According to ML-r2SCAN+rVV10 with HSE06 band edges, the Sr (001)/YF₃ (010) interface has a Schottky barrier height for electrons of 1.95 eV.
At the ML-r2SCAN+rVV10 level, SbPt2Au2 [I4/mmm] shows a rigidity modulus of 25.7 GPa.